Machine-learning estimates, not calculations

We ran ML-predicted HSE06 on the O vacancy next to one P atom in place of a host O atom in β-Ga2O3 and found that its pair binding energy at total charge +3 is 0.03 eV.
When P migration by the interstitial mechanism in Cu2O (Pn-3m) (cuprite, charge -1) is calculated with ML-estimated r2SCAN, the migration energy is 0.8 eV.
We ran estimated HSE06 on the Ag_Zn-C_O pair in wurtzite ZnO and found that its binding energy associated with Ag_Zn(+1) + C_O(+4) → Ag_Zn–C_O(+5) is 2.93 eV.
When Te on O's site next to interstitial Cu in monoclinic HfO2 (P21/c) is calculated with ML-HSE06, the energy released by the reaction Te_O(+2) + Cu_i(+2) → Te_O–Cu_i(+4) is -0.4 eV.
When the Cl_N-P_Al pair in wurtzite AlN is calculated with estimated HSE06 (remark: shallow levels aren't counted), the (+4/+2) level measured from the valence band maximum is 2.3 eV.
We ran surrogate HSE06 on the nearest-neighbour configuration of an interstitial Si atom and the Cr_i defect in diamond cubic Si and found that its binding energy (positive if they attract) (Cr_i(+1) + Si_i(-1) → Cr_i–Si_i(0)) is 2.24 eV.
When F on P's site next to F on P's site in zinc-blende InP is calculated with ML-estimated HSE06, the binding energy (attraction positive) for F_P(+1) + F_P(+1) → F_P–F_P(+2) is 1.07 eV.
We ran ML-predicted HSE06 on P on Al's site next to Ti on Al's site in α-Al2O3 and found that its pair binding energy (P_Al(0) + Ti_Al(0) → P_Al–Ti_Al(0)) is 0.71 eV.
When H hopping via vacancies in Ge (Fd-3m) (diamond-cubic, on Ge's site, paired with a vacancy of Ge, charge -2) is calculated with estimated HSE06, the energy barrier for diffusion (excluding formation) is 1.47 eV.
When a complex of Sn on the W sublattice and an interstitial H atom at nearest-neighbour separation in bulk 2H-WSe2 is calculated with surrogate HSE06, the binding energy for Sn_W(-2) + H_i(+1) → Sn_W–H_i(-1) is 1.12 eV.
We ran surrogate HSE06 on the Be_i-H_i pair in hafnon (HfSiO4) (remark: shallow levels aren't counted) and found that its transition level above valence band (+3/+1) is 3.36 eV.
We ran estimated HSE06 on phosphorus substituting for molybdenum beside sodium on the molybdenum site in bulk 2H-MoS2 (remark: shallow levels aren't counted) and found that its transition level above valence band (-2/-3) is 1.13 eV.
We ran surrogate r2SCAN on Si_int in charge state +2 in zinc-blende ZnS and found that its activation energy for migration is 0.89 eV.
We ran ML-estimated HSE06 on the Fe_Zn-Sc_Zn pair in zinc-blende ZnSe and found that its binding energy for E_F pinned at the valence band's top is -0.17 eV.
We ran ML-predicted HSE06 on P on C's site next to Se on C's site in diamond (C) (remark: shallow levels aren't counted) and found that its (+3/+2) level measured from the valence band maximum is 1.2 eV.
We ran ML-HSE06 on the Cr_i-N_i pair in wurtzite GaN (remark: shallow levels aren't counted) and found that its transition level above valence band (+2/+1) is 1.3 eV.
When the Fe_In-Si_Ga complex in InGaZnO4 (P2/m) (an ordered alloy) is calculated with ML-estimated HSE06 (remark: shallow levels aren't counted), the transition level above valence band (+1/0) is 2.23 eV.
When Al on Zr's site next to Cu on Zr's site in monoclinic ZrO2 is calculated with estimated HSE06 (remark: shallow levels aren't counted), the transition level above valence band (-3/-4) is 3.28 eV.
We ran ML-HSE06 on a Cl_i interstitial next to a sodium atom at an interstitial site in rhombohedral perovskite LaAlO3 (remark: shallow levels aren't counted) and found that its +1/0 level below the conduction band minimum is 2.32 eV.
When N at a C site next to an extra, interstitial Cl atom in 4H-SiC is calculated with ML-estimated HSE06 (remark: shallow levels aren't counted), the +2/0 charge-state transition energy above the VBM is 1.69 eV.
We ran estimated HSE06 on substitutional F on the S sublattice next to Na in place of one W atom in 2H-WS2 (remark: shallow levels aren't counted) and found that its 0/-1 level, VBM-referenced is 0.3 eV.
When C on O's site next to Ti on Be's site in wurtzite BeO is calculated with surrogate HSE06, the binding energy (attraction positive) for C_O(-2) + Ti_Be(0) → C_O–Ti_Be(-2) is 1.01 eV.
When Mo on B's site next to interstitial F in cubic BN is calculated with estimated HSE06 (remark: shallow levels aren't counted), the (-1/-2) level measured from the valence band maximum is 5.64 eV.
We ran ML-r2SCAN on interstitial Si diffusion in CaF2 (Fm-3m) (fluorite-type, charge +2) and found that its migration barrier is 1.55 eV.
When a nearest-neighbor pair of interstitial O and F in place of one Si atom in SiGe, ordered as zinc blende (the real alloy is random) is calculated with estimated HSE06, the neutral-state association energy is 1.14 eV.
When the nearest-neighbour pair of one Ga atom in place of a host In atom and the Ca-on-In substitution in bixbyite In2O3 (Ia-3) is calculated with surrogate HSE06, the binding energy for Ca_In(+1) + Ga_In(0) → Ca_In–Ga_In(+1) is 0.43 eV.
When a nearest-neighbor pair of silicon replacing a germanium atom and substitutional carbon on the oxygen sublattice in hexagonal GeO2 is calculated with ML-estimated HSE06, the Fermi-level-dependent binding energy at mid-gap is -0.4 eV.
We ran ML-predicted HSE06 on Co on interstitial sites in charge state +2 in MgO (Fm-3m) (rock-salt) and found that its energy barrier for diffusion (excluding formation) is 0.57 eV.
We ran ML-estimated HSE06 on the Zr-on-Si substitution paired with Ga substituting for O at nearest-neighbour distance in alpha-quartz SiO2 (P3221) and found that its defect-pair binding energy for Ga_O(+2) + Zr_Si(0) → Ga_O–Zr_Si(+2) is 1.73 eV.
We ran surrogate r2SCAN on interstitial Al atoms carrying total charge +1 in rhombohedral LiTaO3 and found that its migration energy is 1.31 eV.
When a Fe_Si substitution paired with lutetium on the silicon site in beta-Si3N4 is calculated with estimated HSE06, the association energy for Fe_Si(0) + Lu_Si(-1) → Fe_Si–Lu_Si(-1) is 0.43 eV.
We ran estimated HSE06 on a nearest-neighbor pair of Y at a Ga site and Se on the P site in zinc-blende GaP and found that its binding energy (positive if they attract) (Fermi level at mid-gap) is 0.13 eV.